ML estimates for materials that may not exist (not first-principles results):

When Ba3Li3Sb2As [P-62m] is calculated with ML-r²SCAN+rVV10, the conduction-band effective mass parallel to the ab plane is 0.58 m₀.

We ran ML-r²SCAN+rVV10 on ZrAg4Te4 [I-42m] and found that its conduction-band effective mass parallel to the ab plane is 0.85 m₀.

We ran ML-DFT (r2SCAN) on Y2Ga3B21H24 [P-4] and found that its conduction-band effective mass parallel to the ab plane is 1.75 m₀.

When Ti3Mg2LuS8 [R-3m] is calculated with ML-DFT (r2SCAN), the conduction-band effective mass parallel to the ab plane is 1.80 m₀.

When CoSm2BaO5 [P4/mbm] is calculated with ML-DFT (r2SCAN), the conduction-band effective mass parallel to the ab plane is 1.07 m₀.

When NiCs6O4 [P63mc] is calculated with ML-DFT (r2SCAN), the conduction-band effective mass parallel to the ab plane is 2.37 m₀.

When LiYSeS [R-3m] is calculated with ML-DFT (r2SCAN), the conduction-band effective mass parallel to the ab plane is 0.53 m₀.

We ran ML-r²SCAN+rVV10 on Re2BaO8 [P-3m1] and found that its conduction-band effective mass parallel to the ab plane is 1.92 m₀.